| compound | space group | case | method | electron effective mass m* [m_e] |
|---|---|---|---|---|
| NaC6O2P4 | P21/c, No. 14 | - | ML-r²SCAN+rVV10 | 2.9 |
| FLiBe | Pnma, No. 62 | - | ML-r2SCAN | 0.72 |
| bismuth telluroiodide | C2/m, No. 12 | carriers: electrons | ML-HSE06 with spin-orbit coupling where it matters, over all directions | 0.265 |
| Zn2ZrGeN4 | Cm | - | ML-r2SCAN | 0.31 |
| TaSbO5 | Iba2 | - | ML-r2SCAN | 0.64 |
| TaPdF6 | C2/m, No. 12 | - | ML-r²SCAN+rVV10 | 10.9 |
| KRbCs4Sb2 | P-6m2, No. 187 | - | ML-r²SCAN+rVV10 | 0.203 |
| Na3Ca2PaO6 | C2/m | - | ML-r2SCAN | 29 |